Values estimated by a neural network for known or invented materials:

Calculations on amorphous As65Al35 oxide with ML-r²SCAN (remark: a learned potential made the glass) yield a formation energy of -2.3 eV per atom.
With ML-r²SCAN+rVV10, we obtain for C10H11Cl5N2Re (space group P21/m) an enthalpy of formation of -0.3 eV per atom.
With ML-HSE, we obtain for Rb2AuI5 (space group I4mm) a predicted E_gap of 0.8 eV.
With ML-HSE, we obtain for TaVSe4 (space group P2/m) a predicted E_gap of 0.0 eV.
Calculations on Ac17O21N3 (space group P1) with ML-r²SCANh yield a static dielectric constant κ of 24.
Calculations on HfRuAu2Se8 (space group Amm2) with ML-r²SCAN+rVV10 yield a free-carrier plasma frequency of 1.3 eV.
Calculations on the (31-1) surface of YRhAl11 (space group C2/m) with an ML model of the study of adsorption in HSE06 (starting from r²SCAN's structures) yield a CH3 adsorption energy (HSE06) of 0.4 eV.
Calculations on a-SiCaInOx (Si:Ca:In = 59:34:7) with ML-r²SCAN+rVV10 (remark: a learned potential made the glass) yield a tensile modulus of 70 GPa.
Calculations on cubic Laves phase YNi2(110) on top of γ-Bi2MoO6(100) with ML-r²SCAN+rVV10 with HSE06 band edges (remark: this method failed a lab check) yield an n-type Schottky barrier height of 0.2 eV.
Calculations on Pd3W on amorphous ZrO2 with ML-r²SCAN (remark: a learned potential made the glass) yield a rigid work of separation of 1.3 J/m2.
With ML-r²SCAN+rVV10 with HSE06 band edges, we obtain for Cd(0001) deposited on WO3(001) (monoclinic tungsten trioxide structure) an n-type Schottky barrier height of 0.3 eV.
Calculations on AgGaGeS4 (space group P1) with ML-r²SCAN+rVV10 yield a m_e* of 0.4 m_e.